Estimates for ideal, clean interfaces

We ran surrogate r2SCAN+rVV10 on a film of Ta2B(101) on cubic ZrO2(111) (remark: this method failed a lab check: work of separation) and found that its work per unit area to separate the interface into two free surfaces is 2.18 J m⁻².

When a film of NiB(111) on ThTe(110) is calculated with surrogate r2SCAN+rVV10, the work per unit area to separate the interface into two free surfaces is 2.47 J m⁻².

We ran surrogate r2SCAN+rVV10 on the Os(0001)/M′-fergusonite-type YTaO4(−111) interface (remark: this method failed a lab check: a work of adhesion's change between two substrates) and found that its reversible work per unit area to separate the interface into two free surfaces is 1.4 J m⁻².

When a film of TaAs(001) on tetragonal HfO2(001) is calculated with surrogate r2SCAN+rVV10 (remark: this method failed a lab check: work of separation), the work per unit area to separate the interface into two free surfaces is 1.33 J m⁻².

We ran surrogate r2SCAN+rVV10 on a film of monoclinic Ga2O3(100) on KAuO2(010) and found that its work per unit area to separate the interface into two free surfaces is 0.37 J m⁻².

We ran surrogate r2SCAN+rVV10 on a film of WTe2(001) on Ba2Nb5O9(001) and found that its work per unit area to separate the interface into two free surfaces is 0.91 J m⁻².

When Pmmn Cu3Sn(001) on C2/m Al2O3(100) is calculated with surrogate r2SCAN+rVV10 (remark: this method failed a lab check: work of separation), the work per unit area to separate the interface into two free surfaces is 0.41 J m⁻².

When a film of NbAs(001) on FePt(001) is calculated with surrogate r2SCAN+rVV10, the work per unit area to separate the interface into two free surfaces is 4.45 J m⁻².

When Al3Sc(111) on Sr-ended SrZrO3(010) (orthorhombic perovskite structure) is calculated with surrogate r2SCAN+rVV10 (remark: this method failed a lab check: a work of adhesion's change between two substrates), the reversible work per unit area to separate the interface into two free surfaces is 1.07 J m⁻².

We ran surrogate r2SCAN+rVV10 on R-3 BaSnF6(11-20) on I4/mmm Na2HgO2(001) and found that its work per unit area to separate the interface into two free surfaces is 0.38 J m⁻².

When a film of Nb(110) on ZnSnP2(110) is calculated with surrogate r2SCAN+rVV10 (remark: this method failed a lab check: work of separation), the work per unit area to separate the interface into two free surfaces is 2.85 J m⁻².

We ran surrogate r2SCAN+rVV10 on a film of NdSb(100) on ZnV2O6(001) (remark: this method failed a lab check: work of separation) and found that its work per unit area to separate the interface into two free surfaces is 1.15 J m⁻².

When P63/mmc NiAs(10-10) on P63/mmc CuS(0001) is calculated with surrogate r2SCAN+rVV10, the work per unit area to separate the interface into two free surfaces is 1.09 J m⁻².

We ran surrogate r2SCAN+rVV10 on a film of LaNi2(110) on YbHg(110) and found that its work per unit area to separate the interface into two free surfaces is 2.37 J m⁻².

When Pa-3 PdAs2(100) on Pbcn FeAl3Si2(001) is calculated with surrogate r2SCAN+rVV10, the work per unit area to separate the interface into two free surfaces is 2.41 J m⁻².

We ran surrogate r2SCAN+rVV10 on a film of hexagonal C(0001) on Na(100) and found that its work per unit area to separate the interface into two free surfaces is 0.48 J m⁻².

We ran surrogate r2SCAN+rVV10 on a film of MgF2(110) on LiH(100) and found that its work per unit area to separate the interface into two free surfaces is 0.66 J m⁻².

We ran surrogate r2SCAN+rVV10 on a film of LaMg2(111) on NdHg(111) and found that its work per unit area to separate the interface into two free surfaces is 1.83 J m⁻².

When a film of BaZnOS(011) on MnTe(0001) is calculated with surrogate r2SCAN+rVV10, the work per unit area to separate the interface into two free surfaces is 0.68 J m⁻².

We ran surrogate r2SCAN+rVV10 on a film of Pa(110) on LiZn(100) and found that its work per unit area to separate the interface into two free surfaces is 2.72 J m⁻².

When a film of TaB2(0001) on Sc5Si3(0001) is calculated with surrogate r2SCAN+rVV10, the work per unit area to separate the interface into two free surfaces is 4.23 J m⁻².

We ran surrogate r2SCAN+rVV10 on a film of ZrGe2(021) on LaPd3(110) and found that its work per unit area to separate the interface into two free surfaces is 2.91 J m⁻².

We ran surrogate r2SCAN+rVV10 on a film of Ti3SiC2(0001) on cubic TaN(100) and found that its work per unit area to separate the interface into two free surfaces is 3.56 J m⁻².

When a film of TiSi2(001) [Cmcm] on Ag2SiO3(001) is calculated with surrogate r2SCAN+rVV10 (remark: this method failed a lab check: work of separation), the work per unit area to separate the interface into two free surfaces is 2.32 J m⁻².